formula  space group  method  remark  result
β-AlGaO3/β-Al0.5In0.5GaO3 on β-Al0.75In0.5Ga0.75O3(010)  -  an ML model of a dielectric-dependent hybrid + spin-orbit coupling  this method failed a lab check  band offset CBM(β-Al0.5In0.5GaO3) − CBM(β-AlGaO3) -1.05 eV
RbGePS4  Pnma  ML-r2SCAN+rVV10  -  CBM effective mass 0.98 m_e